These calculated values have been blurred a little, so none is exact.

The impurity-vacancy binding energy (positive for attraction) that approximate r²SCAN assigns to diffusion of the Ge<sub>Cu</sub>-V<sub>Cu</sub> complex in fcc Cu (Fm-3m) is about 0.20 eV.
For diffusion of the Ag<sub>Au</sub>-V<sub>Au</sub> complex in fcc Au (Fm-3m), we find the approximate r²SCAN impurity-vacancy binding energy (positive for attraction) to be 0.01 eV.
Based on approximate r²SCAN, the impurity-vacancy binding energy (positive for attraction) for diffusion of the Ti<sub>Cu</sub>-V<sub>Cu</sub> complex in fcc Cu (Fm-3m) is estimated at 0.0 eV.
For diffusion of the Au<sub>Ni</sub>-V<sub>Ni</sub> complex in fcc Ni (Fm-3m), we find the approximate r²SCAN impurity-vacancy binding energy (positive for attraction) to be about 0.29 eV.
The approximate r²SCAN result for the impurity-vacancy binding energy (positive for attraction) of diffusion of the Al<sub>Ti</sub>-V<sub>Ti</sub> complex in hcp Ti (P6<sub>3</sub>/mmc) is 0.06 eV.
In the approximate r²SCAN description of diffusion of the Cu<sub>Pt</sub>-V<sub>Pt</sub> complex in fcc Pt (Fm-3m), the impurity-vacancy binding energy (positive for attraction) is 0.04 eV.
Going by approximate r²SCAN, the impurity-vacancy binding energy (positive for attraction) for diffusion of the In<sub>Nb</sub>-V<sub>Nb</sub> complex in bcc Nb (Im-3m) should be about 0.31 eV.
